According to ML-r2SCAN+rVV10 with HSE06 band edges, tetragonal CdSnAs2(100) on hexagonal GdInO3(10-10) (remark: 4f levels left out) has a valence offset (film less substrate) of 2.6 eV.
At the ML-r2SCAN+rVV10 with HSE06 band edges level, TiO2(101) [I41/amd] on trigonal SiO2(01-11) shows a valence offset (film less substrate) of 0.5 eV.
At the ML-r2SCAN+rVV10 with HSE06 band edges level, Fm-3m BaTe(100) on P42/nmc HfO2(001) shows a valence offset (film less substrate) of 3.7 eV.
According to ML-r2SCAN+rVV10 with HSE06 band edges, rhombohedral MgPdF6(0001) on orthorhombic Zn2SnO4(010) [spinel (110)], fit 2 has a valence offset (film less substrate) of -2.4 eV.
At the ML-r2SCAN+rVV10 with HSE06 band edges level, tetragonal AgYTe2(100) on cubic ZnTe(110) shows a valence offset (film less substrate) of 0.0 eV.
According to ML-r2SCAN+rVV10 with HSE06 band edges, trigonal Rb2PtC2(10-10) on tetragonal ZnIn2Te4(100) has a valence offset (film less substrate) of 1.2 eV.
According to ML-r2SCAN+rVV10 with HSE06 band edges, cubic K2S(110) on TiO2(100) [P42/mnm] has a valence offset (film less substrate) of 1.4 eV.
At the ML-r2SCAN+rVV10 with HSE06 band edges level, orthorhombic Zn2SnO4(100) [spinel (110)] on InSe(0001) [P63/mmc] shows a valence offset (film less substrate) of -1.2 eV.
According to ML-r2SCAN+rVV10 with HSE06 band edges, tetragonal CdZnTe2(100) [zincblende (110)] on rhombohedral Cr2O3(01-12) has a valence offset (film less substrate) of 1.8 eV.
According to ML-r2SCAN+rVV10 with HSE06 band edges, cubic AlAs(110) on tetragonal MgSb2O6(001), fit 2 has a valence offset (film less substrate) of 2.2 eV.
At the ML-r2SCAN+rVV10 with HSE06 band edges level, trigonal ZrS2(0001) on hexagonal BaAl2O4(0001), fit 2 shows a valence offset (film less substrate) of 0.1 eV.
According to ML-r2SCAN+rVV10 with HSE06 band edges, Pmc21 AlInN2(010) [wurtzite (10-10)] on I41/a CaWO4(112), fit 2 has a valence offset (film less substrate) of 2.5 eV.
At the ML-r2SCAN+rVV10 with HSE06 band edges level, rhombohedral IrF3(01-12) on cubic RuS2(100) shows a valence offset (film less substrate) of 0.4 eV.
At the ML-r2SCAN+rVV10 with HSE06 band edges level, I4/mmm Ba2ZrO4(001) on Fm-3m PbSe(111) shows a valence offset (film less substrate) of -2.0 eV.
According to ML-r2SCAN+rVV10 with HSE06 band edges, rhombohedral NaYS2(0001) on cubic SrTe(100) has a valence offset (film less substrate) of -0.8 eV.
According to ML-r2SCAN+rVV10 with HSE06 band edges, orthorhombic AlGaN2(100) [wurtzite (11-20)] on cubic CdSe(110), fit 2 has a valence offset (film less substrate) of -0.8 eV.
According to ML-r2SCAN+rVV10 with HSE06 band edges, cubic K2O(111) on cubic Si(100), fit 2 has a valence offset (film less substrate) of -0.3 eV.
At the ML-r2SCAN+rVV10 with HSE06 band edges level, Cmcm BaZnOS(010) on I-42m Cu2CdSiTe4(001) shows a valence offset (film less substrate) of -1.8 eV.
According to ML-r2SCAN+rVV10 with HSE06 band edges, tetragonal CaMoO4(001) on cubic Cu3VSe4(110) has a valence offset (film less substrate) of -3.7 eV.
At the ML-r2SCAN+rVV10 with HSE06 band edges level, orthorhombic Si2N2O(110) on tetragonal ZrO2(100) shows a valence offset (film less substrate) of 1.4 eV.
According to ML-r2SCAN+rVV10 with HSE06 band edges, orthorhombic BaSiO3(001) on tetragonal HfSiO4(100) has a valence offset (film less substrate) of 0.4 eV.
According to ML-r2SCAN+rVV10 with HSE06 band edges, cubic OsSi(100) on TiO2(110) [P42/mnm] has a valence offset (film less substrate) of 2.8 eV.
At the ML-r2SCAN+rVV10 with HSE06 band edges level, I-4 ZnIn2Se4(100) on R-3c Cr2O3(01-12) shows a valence offset (film less substrate) of 0.7 eV.
At the ML-r2SCAN+rVV10 with HSE06 band edges level, cubic LiAlSi(110) on tetragonal CuInTe2(110) shows a valence offset (film less substrate) of 0.5 eV.
At the ML-r2SCAN+rVV10 with HSE06 band edges level, Cmcm InVO4(010) on Fd-3m MgSc2S4(100) shows a valence offset (film less substrate) of -2.1 eV.
At the ML-r2SCAN+rVV10 with HSE06 band edges level, F-43m GaN(110) on Pnma PbBi2S4(001), fit 3 shows a valence offset (film less substrate) of -0.5 eV.
At the ML-r2SCAN+rVV10 with HSE06 band edges level, Fm-3m NaF(100) on C2/c Nb2O5(100) shows a valence offset (film less substrate) of -1.5 eV.
At the ML-r2SCAN+rVV10 with HSE06 band edges level, cubic AgCl(100) on BaSrTi2Se6(110) [I4mm] [perovskite (100)] shows a valence offset (film less substrate) of -0.7 eV.
According to ML-r2SCAN+rVV10 with HSE06 band edges, orthorhombic CrSBr(001) on orthorhombic CaTiO3(001), fit 2 has a valence offset (film less substrate) of 0.1 eV.
At the ML-r2SCAN+rVV10 with HSE06 band edges level, I-42m Ag2BaGeS4(001) on P42/mnm TiO2(100) shows a valence offset (film less substrate) of 2.5 eV.
At the ML-r2SCAN+rVV10 with HSE06 band edges level, cubic RuSi(100) on cubic BaTe(100) shows a valence offset (film less substrate) of 0.8 eV.
At the ML-r2SCAN+rVV10 with HSE06 band edges level, tetragonal Bi2O2Se(101) on monoclinic Ca3WO6(001) shows a valence offset (film less substrate) of 2.1 eV.